Machine-learning estimates for possibly hypothetical materials

Within ML-r²SCAN+U, Te2Se2O3 (P-1) (at 300 K) is found to have a lattice thermal diffusivity of 1.0 mm²/s.

GaScCO (R-3m) (at 300 K) was studied in ML-r2SCAN meta-GGA, where its lattice thermal diffusivity equals 5 mm²/s.

Within ML-r²SCAN+rVV10, YNaSe<sub>2</sub> (R-3m) (at 300 K) is found to have a lattice thermal diffusivity of 2.8 mm²/s.

Pd2NiO6 (P-1) (at 300 K) was studied in ML-r²SCAN+rVV10, where its lattice thermal diffusivity equals 18 mm²/s.

Within ML-r²SCAN+rVV10, Cs2BeNbS4 (Fddd) (at 300 K) is found to have a lattice thermal diffusivity of 0.9 mm²/s.

Ga<sub>9</sub>Y<sub>5</sub>Te<sub>18</sub>Se (R3m) (at 300 K) was studied in ML-r²SCAN+rVV10, where its lattice thermal diffusivity equals 1.3 mm²/s.

Si<sub>2</sub>AsP (P-1) (at 300 K) was studied in ML-r²SCAN+rVV10, where its lattice thermal diffusivity equals 20 mm²/s.

Ta<sub>2</sub>NiBa<sub>3</sub>O<sub>9</sub> (P6<sub>3</sub>/mmc) (at 300 K) was studied in ML-r2SCAN meta-GGA, where its lattice thermal diffusivity equals 1.5 mm²/s.

NbNi<sub>2</sub>ScO<sub>6</sub> (R3) (at 300 K) was studied in ML-r²SCAN+U, where its lattice thermal diffusivity equals 3.0 mm²/s.

TiNiF<sub>6</sub> (R-3) (at 300 K) was studied in ML-r²SCAN+U, where its lattice thermal diffusivity equals 2.3 mm²/s.

CuVTl<sub>2</sub>SeS<sub>3</sub> (P2<sub>1</sub>) (at 300 K) was studied in ML-r²SCAN+rVV10, where its lattice thermal diffusivity equals 0.28 mm²/s.

Zn<sub>6</sub>Te<sub>4</sub>SeS (P3m1) (at 300 K) was studied in ML-r²SCAN+rVV10, where its lattice thermal diffusivity equals 6 mm²/s.

AlAcZnO<sub>4</sub> (C2/m) (at 300 K) was studied in ML-r2SCAN meta-GGA, where its lattice thermal diffusivity equals 1.8 mm²/s.

Within ML-r²SCAN+rVV10, PtPdCl<sub>4</sub> (Cmce) (at 300 K) is found to have a lattice thermal diffusivity of 1.5 mm²/s.

Within ML-r²SCAN+rVV10, Ge<sub>5</sub>P<sub>4</sub> (Cmce) (at 300 K) is found to have a lattice thermal diffusivity of 6 mm²/s.

Within ML-r²SCAN+U, CuKPO<sub>4</sub> (Pnma) (at 300 K) is found to have a lattice thermal diffusivity of 0.8 mm²/s.

MnSnBiO6 (Pbcn) (at 300 K) was studied in ML-r²SCAN+U, where its lattice thermal diffusivity equals 2.0 mm²/s.

Within ML-r2SCAN meta-GGA, Mg6PdO8 (Fm-3m) (at 300 K) is found to have a lattice thermal diffusivity of 6 mm²/s.

Pr2SiS5 (Pbam) (at 300 K) was studied in ML-r2SCAN meta-GGA, where its lattice thermal diffusivity equals 1.0 mm²/s.

Ca3Mg9Zn4O16 (P-3c1) (at 300 K) was studied in ML-r²SCAN+U, where its lattice thermal diffusivity equals 2.0 mm²/s.

ThLa<sub>3</sub>O<sub>5</sub>N (P2<sub>1</sub>/m) (at 300 K) was studied in ML-r2SCAN meta-GGA, where its lattice thermal diffusivity equals 1.6 mm²/s.

Within ML-r²SCAN+rVV10, CuGe<sub>3</sub>N<sub>4</sub> (Aea2) (at 300 K) is found to have a lattice thermal diffusivity of 9 mm²/s.

Ca<sub>3</sub>Li<sub>8</sub>CsBO<sub>9</sub> (Pmmn) (at 300 K) was studied in ML-r2SCAN meta-GGA, where its lattice thermal diffusivity equals 1.2 mm²/s.

Within ML-r²SCAN+U, Mn3O2(SO4) (R3) (at 300 K) is found to have a lattice thermal diffusivity of 1.1 mm²/s.